Within ML-r²SCAN+rVV10, the tetragonal BiOCl(001)/trigonal SiO2(10-10) interface (remark: this method failed a lab check) is found to have a work of separation of 1.0 J/m². R-3m LiPb(01-12) on R-3c SO3(01-12), fit 2 was studied in ML-r²SCAN+rVV10 (remark: this method failed a lab check), where its work of separation equals 2.3 J/m². Within ML-r²SCAN+rVV10, the trigonal Ag2F(01-11)/fcc Pt(111) interface (remark: this method failed a lab check) is found to have a work of separation of 2.0 J/m². the rutile RuO2(110)/orthorhombic Rb2S3(010) interface was studied in ML-r²SCAN+rVV10 (remark: this method failed a lab check), where its work of separation equals 1.0 J/m². the tetragonal Ba3In2O6(001)/hexagonal MoSe2(0001) interface was studied in ML-r²SCAN+rVV10 (remark: this method failed a lab check), where its work of separation equals 0.4 J/m². the rhombohedral SrSn2As2(0001)/tetragonal La2Pd2O5(110) interface was studied in ML-r²SCAN+rVV10 (remark: this method failed a lab check), where its work of separation equals 1.0 J/m². I4/m Zr5Te4(100) on Fm-3m BaSe(100) was studied in ML-r²SCAN+rVV10 (remark: this method failed a lab check), where its work of separation equals 0.4 J/m². the cubic ZrC(100)/chalcopyrite ZnSnSb2(100) interface, fit 3 was studied in ML-r²SCAN+rVV10 (remark: this method failed a lab check), where its work of separation equals 1.0 J/m². the orthorhombic Zn2SnO4(010) [spinel (110)]/sulvanite-type Cu3TaTe4(110) interface was studied in ML-r²SCAN+rVV10 (remark: this method failed a lab check), where its work of separation equals 1.1 J/m². the fcc Al(111)/orthorhombic YF3(010) interface was studied in ML-r²SCAN+rVV10 (remark: this method failed a lab check), where its work of separation equals 0.3 J/m². the cubic PbSe(100)/rhombohedral Bi2Te2S(0001) interface was studied in ML-r²SCAN+rVV10 (remark: this method failed a lab check), where its work of separation equals 0.4 J/m². Within ML-r²SCAN+rVV10, the orthorhombic YFeO3(001)/cubic ZnS(100) interface (remark: this method failed a lab check) is found to have a work of separation of 1.2 J/m². Within ML-r²SCAN+rVV10, the cubic TiN(100)/cubic Si(111) interface, fit 2 (remark: this method failed a lab check) is found to have a work of separation of 1.7 J/m². the tetragonal TiAlN2(001) [rock salt (100)]/tetragonal ThOS(001) interface was studied in ML-r²SCAN+rVV10 (remark: this method failed a lab check), where its work of separation equals 1.2 J/m². the fcc Pd(111)/orthorhombic ZrSi(111) interface was studied in ML-r²SCAN+rVV10 (remark: this method failed a lab check), where its work of separation equals 4.5 J/m². the L12 HfIr3(111)/orthorhombic YGe3(010) interface was studied in ML-r²SCAN+rVV10 (remark: this method failed a lab check), where its work of separation equals 4.4 J/m². the rhombohedral CdCl2(0001)/orthorhombic SrH2(011) interface was studied in ML-r²SCAN+rVV10 (remark: this method failed a lab check), where its work of separation equals 0.3 J/m². I-42m Zr3GeO8(001) on Fm-3m BaTe(100) was studied in ML-r²SCAN+rVV10 (remark: this method failed a lab check), where its work of separation equals 0.7 J/m². the fcc Pt(100)/rhombohedral GeTe(11-20) interface was studied in ML-r²SCAN+rVV10 (remark: this method failed a lab check), where its work of separation equals 3.0 J/m². Within ML-r²SCAN+rVV10, the cubic BaTe(100)/cubic BP(110) interface (remark: this method failed a lab check) is found to have a work of separation of 0.5 J/m². Within ML-r²SCAN+rVV10, the fcc Al(110)/monoclinic Ir4Si5(10-1) interface (remark: this method failed a lab check) is found to have a work of separation of 2.6 J/m². the hexagonal Zr3Al3C5(0001)/Pu2C3-type Y2C3(110) interface was studied in ML-r²SCAN+rVV10 (remark: this method failed a lab check), where its work of separation equals 2.2 J/m². Within ML-r²SCAN+rVV10, the triclinic Nb2Se9(001)/trigonal PtSe2(0001) interface (remark: this method failed a lab check) is found to have a work of separation of 0.3 J/m². Within ML-r²SCAN+rVV10, Fm-3m Au(111) on I4/mcm Cr5B3(101) (remark: this method failed a lab check) is found to have a work of separation of 3.3 J/m². Cmcm La3TaO7(110) on I4/mmm Ba2HfS4(110), fit 2 was studied in ML-r²SCAN+rVV10 (remark: this method failed a lab check), where its work of separation equals 1.1 J/m². Within ML-r²SCAN+rVV10, the trigonal NiTe2(0001)/hexagonal GaN(10-10) interface (remark: this method failed a lab check) is found to have a work of separation of 0.7 J/m². the cubic RbCl(100)/SnSe(111) (Cmcm) interface was studied in ML-r²SCAN+rVV10 (remark: this method failed a lab check), where its work of separation equals 0.3 J/m². the tetragonal Th2N2Te(101)/wurtzite-derived Mg2PN3(100) interface was studied in ML-r²SCAN+rVV10 (remark: this method failed a lab check), where its work of separation equals 1.2 J/m². the trigonal MgAl2C2(0001)/cubic NaBr(110) interface was studied in ML-r²SCAN+rVV10 (remark: this method failed a lab check), where its work of separation equals 0.3 J/m². P63/mmc AlTi4N3(0001) on P-4m2 AlGaAs2(112) [zincblende (110)] was studied in ML-r²SCAN+rVV10 (remark: this method failed a lab check), where its work of separation equals 3.0 J/m². the cubic NaCl(100)/cubic Si(111) interface was studied in ML-r²SCAN+rVV10 (remark: this method failed a lab check), where its work of separation equals 0.5 J/m². Within ML-r²SCAN+rVV10, Pbcn W2C(101) on R-3c GaF3(01-12) (remark: this method failed a lab check) is found to have a work of separation of 1.5 J/m².